Task: estimate the ML-HSE06 hybrid DFT result for arsenic dioxide (Pnma).
Answer: estimated Eg (with SOC) 5.63 eV

Task: estimate the ML-r²SCAN+U result for Fe6NiO13V2 (P2/m) (at a temperature of 300 K).
Answer: ρc_v 2.98 MJ/(m³ K)

Q: What does ML-r²SCAN+U give for FeHNiO3 (Cmc21) (at a temperature of 300 K)?
A: The κL at 100 nm grain size is 9.7 W/(m K).

Q: What does ML-r2SCAN meta-GGA give for Hf3RuIr2 (P4/mmm)?
A: The elastic tensor component C11 is 300 GPa.

Q: What does ML-r2SCAN meta-GGA give for Ba2O6PtY (P21/c)?
A: The vt is 2.87 km s⁻¹.

Q: What does ML-r2SCAN meta-GGA give for Ag3Ca3Er3Sc9Zn20 (Immm)?
A: The L* is 77.8.

Q: What does ML-r2SCAN meta-GGA give for InRu5V4 (P4/mmm)?
A: The ωp,max is 4.05 eV.

Q: What does ML-r2SCAN meta-GGA give for GaLa2Ni4Sb3 (P-4m2)?
A: The smallest principal value of unscreened ħω_p is 3.28 eV.

Q: What does ML-r²SCAN+rVV10 give for Co2Sn3Te3 (R32)?
A: The energy of cohesion is 3.60 eV per atom.

Task: estimate the ML-r²SCAN+rVV10 result for C4H5CuN2Si3 (P21/c).
Answer: E_CB2 − E_CB1 0.05 eV

Task: estimate the ML-r²SCAN+rVV10 result for Au2BaSbSi (P21/m).
Answer: ⟨ε2^inter⟩ (800–2500 nm) 26.3

Task: estimate the ML-r2SCAN meta-GGA result for Ba2Mg6PbRh (R-3m).
Answer: Q_LSP (−ε′/ε″) at 633 nm 0.07